Properties predicted by machine learning for real and hypothetical materials:

Formula & Space group & Method & Effective mass (holes) [m₀] \\
\hline
Cs3TaSe4 & Pnma & ML-r²SCAN+rVV10 & 4 \\